Learned estimates of DFT results for real and hypothetical materials

FeGa2N3 in #36 by ML-HSE => estimated energy gap 2.9 eV